A fitted model's guesses for possibly hypothetical materials

When amorphous Co56B33Ba11 oxide is calculated with ML-r²SCAN+rVV10 (remark: a learned potential made the glass), the density ρ is 4.44 g/cc.
When silicon-arsenic-sulfur glass (46 at.% Si, 15 at.% As and 39 at.% S) is calculated with ML-r²SCAN+rVV10 (remark: a learned potential made the glass), the density ρ is 2.49 g/cc.
When amorphous Hf40Y38Al22 oxide is calculated with ML-r²SCAN+rVV10 (remark: a learned potential made the glass), the density ρ is 6.71 g/cc.
We ran ML-r²SCAN+rVV10 on amorphous Ge19Sn17S64 (remark: a learned potential made the glass) and found that its density ρ is 3.37 g/cc.